Approximate values from a learned model for known or invented materials (not simulated directly):

Calculations on the (010) surface of RbSH (Cmc21) (from the bulk band edges) with ML-HSE06 yield an E$_{vac}$ − E$_{VBM}$ of 4.87 eV. Calculations on Mn7Ga6Si4O27 (P1) with ML-r2SCAN yield an average linear thermal expansivity at T = 300 K of 5.2 ppm/K. With ML-r2SCAN, we obtain for Rh$_{11}$Ru (P2/m) a G-modulus of 164 GPa. Calculations on MoY/amorphous alumina, interfacial oxygen 4.5 nm⁻² with ML-r2SCAN (remark: a learned potential made the glass; this method failed a lab check) yield a metal gate effective work function of 3.26 eV. With ML-HSE06, we obtain for Ba3Ta2S9 (P21/c) a predicted band gap of 2.20 eV. Calculations on V$_{O}^{0}$ in Mg$_2$AsPO$_7$ (Cm) (O-rich) with ML-r2SCAN yield a formation energy E$_f$ of 2.64 eV. With ML-r²SCAN+U+rVV10 and HSE06, we obtain for Ca$_4$GeO$_7$TeCl$_2$ (P2$_1$/m) an ε$_{inf}$ of 3.18. With ML-r2SCAN, we obtain for the (121) facet of Th$_4$As$_3$S (P2/c) a work function Φ of 2.83 eV.